These calculated values have been blurred a little, so none is exact.

Within the approximate r2SCAN meta-GGA approximation, the binding energy (Zr_Ga^{•} + Va_O^{×} ⇌ (Zr_Ga-Va_O)^{•}, isolated defects minus complex) for the Zr–vacancy complex (ZrGa–VO) in β-Ga2O3 takes the value about -0.25 eV.
As for C on O's site next to Hf on Zr's site in monoclinic ZrO2 (P21/c), the binding energy (C_O′′ + Hf_Zr^{×} ⇌ (C_O-Hf_Zr)′′, isolated defects minus complex) with approximate HSE06 hybrid DFT comes out at 0.16 eV.
This section concerns the Lu–W complex (LuHf–WHf) in baddeleyite-type HfO2, whose binding energy (EF at midgap, isolated defects minus complex) in approximate HSE06 hybrid DFT is 0.85 eV.
Next is the N–Ti complex (NO–TiHf) in zircon-type HfSiO4, where approximate PBE0 puts the binding energy (N_O^{••} + Ti_Hf^{×} ⇌ (N_O-Ti_Hf)^{••}, isolated defects minus complex) at about 0.7 eV.
For N on O's site next to Ta on Sn's site in rutile SnO2 (P42/mnm) (remark: N_O–Ta_Sn(+6) may not be converged; the host may rearrange around N_O–Ta_Sn(+6); N_O(+5) can rearrange into a lower defect; N_O(+5) may not be converged; the host may rearrange around N_O(+5)), the approximate HSE06 hybrid DFT binding energy (EF at the VBM, isolated defects minus complex) is about -0.4 eV.
Approximate r2SCAN meta-GGA puts the binding energy (Ge_Y^{•} + Va_Y′′′ ⇌ (Ge_Y-Va_Y)′′, isolated defects minus complex) for Ge on Y's site next to a vacancy of Y in cubic Y2O3 (Ia-3) at about 1.27 eV.
The approximate HSE06 hybrid DFT binding energy (Fermi level at the host's own trapped hole's level, isolated defects minus complex) for the In–Si complex (InGa–SiGa) in β-Ga2O3 (C2/m) is about 0.0 eV.
For the Sc–vacancy complex (ScMg–VO) in rock-salt MgO, approximate r2SCAN meta-GGA gives the binding energy (Sc_Mg^{×} + Va_O^{×} ⇌ (Sc_Mg-Va_O)^{×}, isolated defects minus complex) as about 0.52 eV.
The approximate r2SCAN meta-GGA functional places the binding energy (C_N′ + Si_B′ ⇌ (C_N-Si_B)′′, isolated defects minus complex) for the C–Si complex (CN–SiB) in h-BN (P6_3/mmc) (remark: C_N–Si_B(-2) may not be converged) at about 0.31 eV.
Here the binding energy (EF at the CBM, isolated defects minus complex) for the As–As complex (AsTe–AsTe) in zinc-blende CdTe is given by approximate HSE06 hybrid DFT as -0.5 eV.
Approximate PBE0 binding energy (Sr_Hf^{•} + Zr_Hf^{×} ⇌ (Sr_Hf-Zr_Hf)^{•}, isolated defects minus complex) for the Sr–Zr complex (SrHf–ZrHf) in o-HfO2 (Pca2_1) (remark: the host may rearrange around Sr_Hf–Zr_Hf(+1); the host may rearrange around Sr_Hf(+1)): about 0.01 eV.
For the vacancy–vacancy complex (VO–VO) in indium gallium zinc oxide InGaZnO4 (P2/m, chemically ordered alloy) (remark: v_O–v_O(+4) may not be converged), the binding energy (EF at midgap, isolated defects minus complex) at the approximate HSE06 hybrid DFT level of theory is -0.42 eV.
System: the Be–Zn complex (BeIn–ZnIn) in zinc-blende InP (F-43m); functional: approximate HSE06 hybrid DFT; binding energy (EF at the CBM, isolated defects minus complex): -0.32 eV.
